Surrogate-model predictions

The Nb$_{\mathrm{Si}}$-Ga$_{\mathrm{Si}}$ complex in alpha-quartz SiO$_2$ in P3$_2$21, no. 154 was studied in surrogate HSE06, where its association energy (E$_F$ at midgap, energy cost of separating the pair) equals 1.2 eV. Within surrogate HSE06, the Na$_{\mathrm{i}}$-Zr$_{\mathrm{Ga}}$ complex in wurtzite GaN is found to have an association energy (E$_F$ at midgap, energy cost of separating the pair) of -0.36 eV. The La$_{\mathrm{Hf}}$-Ag$_{\mathrm{Hf}}$ complex in monoclinic HfO$_2$ was studied in ML-HSE06, where its association energy (E$_F$ at midgap, energy cost of separating the pair) equals -0.28 eV.